Values estimated by a neural network for real and hypothetical materials (not calculations)

Calculations on NiSbPO6 [P-31c] with ML-r2SCAN+U (remark: without LO-TO splitting) yield a highest zone-center phonon of 865 cm-1.
Calculations on bismuth oxysulfide (Bi2O2S) [R3m] with ML-HSE06+SOC yield an electron effective mass of 0.28 m_e.
Calculations on the (100) surface of NiPt5SnGe [Pm] with ML-RPBE yield an adsorption energy of H by RPBE of -0.34 eV.
Calculations on Te3Se6S2O4 [C2] with ML-rev-vdW-DF2 yield a formation energy of -0.35 eV/atom.